Predictions of a model fitted to DFT for possibly hypothetical materials

ML-r²SCAN with HSE06 band edges gives F on Se's site in Tl2USnSe4 [P2/m] (in the growth that favours it most) (remark: further charges may be stable) a formation energy (E<sub>F</sub> = E<sub>g</sub>/2) of 0.9 eV.

ML-r²SCAN with HSE06 band edges predicts that an antimony substitutional on titanium in TiO<sub>2</sub> (titanium dioxide) [No. 12] (in the growth limit that most favours this defect) (remark: further charges may be stable) has a formation energy (E<sub>F</sub> = E<sub>g</sub>/2) of -0.5 eV.

an ML model of the study of a defect (r²SCAN+rVV10, against HSE06's band edges) gives interstitial Li in Ga2SbAs [P-4m2] (remark: further charges may be stable) a ΔH<sub>f</sub> of the defect at E<sub>F</sub> = E<sub>VBM</sub> + E<sub>g</sub>/2 in its most favorable growth limit of 0.4 eV.

an ML model of the study of a defect (r²SCAN, against HSE06's band edges) predicts that sodium at an interstitial site in cubic indium germanate (remark: further charges may be stable) has a ΔH<sub>f</sub> of the defect at E<sub>F</sub> = E<sub>VBM</sub> + E<sub>g</sub>/2 in its most favorable growth limit of 2.1 eV.

ML-r²SCAN with HSE06 band edges gives a carbon substitutional on nitrogen in MgAl<sub>2</sub>SiN<sub>4</sub> [No. 121] (in the growth limit that most favours this defect) (remark: further charges may be stable) a formation energy (E<sub>F</sub> = E<sub>g</sub>/2) of 2.0 eV.

an ML model of the study of a defect (r²SCAN+rVV10, against HSE06's band edges) gives hydrogen at an interstitial site in HgBe<sub>7</sub>Te<sub>8</sub> [No. 216] (remark: further charges may be stable) a ΔH<sub>f</sub> of the defect at E<sub>F</sub> = E<sub>VBM</sub> + E<sub>g</sub>/2 in its most favorable growth limit of 1.6 eV.

ML-r²SCAN+rVV10 with HSE06 band edges gives a zirconium substitutional on indium in MgIn<sub>2</sub>SnAs<sub>4</sub> [No. 121] (in the growth limit that most favours this defect) (remark: further charges may be stable) a formation energy (E<sub>F</sub> = E<sub>g</sub>/2) of 1.5 eV.

ML-r²SCAN with HSE06 band edges gives Y on Mo's site in Hf2MoSeO10 [Cc] (in the growth that favours it most) (remark: further charges may be stable) a formation energy (E<sub>F</sub> = E<sub>g</sub>/2) of 4.5 eV.

ML-r²SCAN with HSE06 band edges predicts that a cobalt substitutional on magnesium in MgSiO<sub>3</sub> (magnesium metasilicate) [No. 15] (in the growth limit that most favours this defect) (remark: further charges may be stable) has a formation energy (E<sub>F</sub> = E<sub>g</sub>/2) of 0.4 eV.

an ML model of the study of a defect (r²SCAN, against HSE06's band edges) predicts that a vanadium substitutional on copper in Cu<sub>2</sub>GeTeS<sub>2</sub> [No. 44] (remark: further charges may be stable) has a ΔH<sub>f</sub> of the defect at E<sub>F</sub> = E<sub>VBM</sub> + E<sub>g</sub>/2 in its most favorable growth limit of 1.8 eV.

an ML model of the study of a defect (r²SCAN, against HSE06's band edges) predicts that a germanium substitutional on tungsten in WN<sub>2</sub> (tungsten dinitride) [No. 181] (remark: further charges may be stable) has a ΔH<sub>f</sub> of the defect at E<sub>F</sub> = E<sub>VBM</sub> + E<sub>g</sub>/2 in its most favorable growth limit of 2.8 eV.

ML-r²SCAN+rVV10 with HSE06 band edges predicts that a germanium substitutional on arsenic in LiBaAs [No. 187] (in the growth limit that most favours this defect) (remark: further charges may be stable) has a formation energy (E<sub>F</sub> = E<sub>g</sub>/2) of 0.8 eV.

ML-r²SCAN+rVV10 with HSE06 band edges predicts that a lithium substitutional on magnesium in Mg<sub>3</sub>Te<sub>2</sub>Se [No. 9] (in the growth limit that most favours this defect) (remark: further charges may be stable) has a formation energy (E<sub>F</sub> = E<sub>g</sub>/2) of 0.3 eV.

ML-r²SCAN with HSE06 band edges gives a silicon substitutional on aluminum in Al<sub>2</sub>CS [No. 115] (in the growth limit that most favours this defect) (remark: further charges may be stable) a formation energy (E<sub>F</sub> = E<sub>g</sub>/2) of -0.1 eV.

ML-r²SCAN+rVV10 with HSE06 band edges gives interstitial O in Ca3OSe2 [Cc] (in the growth that favours it most) (remark: further charges may be stable) a formation energy (E<sub>F</sub> = E<sub>g</sub>/2) of 1.3 eV.

ML-r²SCAN with HSE06 band edges predicts that Ir vacancy in Ta2Ir2GeSi [P-4m2] (in the growth that favours it most) (remark: further charges may be stable) has a formation energy (E<sub>F</sub> = E<sub>g</sub>/2) of 2.7 eV.